Machine-learning estimates, not calculations

At the ML-estimated r2SCAN+rVV10 level, the Pd(111) [Fm-3m]/BiTi8O7(010) [Cmmm] interface shows a work per unit area to separate the interface into two free surfaces of 3.4 J/m².
According to ML-estimated r2SCAN+rVV10, the Ti3Al(0001) [P6_3/mmc]/BaGeF6(01-12) [R-3m] interface (remark: this method failed a lab check: work of separation) has a work per unit area to separate the interface into two free surfaces of 1.3 J/m².
At the ML-estimated r2SCAN+rVV10 level, the TaNi2(110) [I4/mmm]/La3TaO7(110) [Cmcm] interface (remark: this method failed a lab check: work of separation) shows a work per unit area to separate the interface into two free surfaces of 1.4 J/m².
According to ML-estimated r2SCAN+rVV10, the ZrPtGe(100) [Pnma]/CsPbCl3(100) [Pm-3m] interface (remark: this method failed a lab check: work of separation) has a work per unit area to separate the interface into two free surfaces of 1.9 J/m².
At the ML-estimated r2SCAN+rVV10 level, Rh(001) on MoC(10−11) (tungsten carbide structure) (remark: this method has passed no lab check, and failed one on pairs that react) shows a reversible work per unit area to separate the interface into two free surfaces of 5.2 J/m².
According to ML-estimated r2SCAN+rVV10, the ZrTe3(001) [P2_1/m]/ZrSi2(021) [Cmcm] interface has a work per unit area to separate the interface into two free surfaces of 0.6 J/m².
At the ML-estimated r2SCAN+rVV10 level, P4/nmm CuMnAs(100) on Fd-3m C(111) (remark: this method failed a lab check: work of separation) shows a work per unit area to separate the interface into two free surfaces of 3.7 J/m².
At the ML-estimated r2SCAN+rVV10 level, the WN(10-10) [P-6m2]/KDyS2(10-14) [R-3m] interface (remark: this method failed a lab check: work of separation) shows a work per unit area to separate the interface into two free surfaces of 0.6 J/m².
According to ML-estimated r2SCAN+rVV10, Cmcm CrB(021) on P6/mmm TiB2(10-12) has a work per unit area to separate the interface into two free surfaces of 5.7 J/m².
According to ML-estimated r2SCAN+rVV10, P63/mmc Zr(0001) on P63/mmc Ti3Al(10-10) has a work per unit area to separate the interface into two free surfaces of 3.9 J/m².
According to ML-estimated r2SCAN+rVV10, the Hf(10-10) [P6_3/mmc]/Al2O3(01-12) [R-3c] interface (remark: this method failed a lab check: work of separation) has a work per unit area to separate the interface into two free surfaces of 2.1 J/m².
According to ML-estimated r2SCAN+rVV10, the YB4(100) [P4/mbm]/ScTaO4(010) [P2/c] interface (remark: this method failed a lab check: work of separation) has a work per unit area to separate the interface into two free surfaces of 1.3 J/m².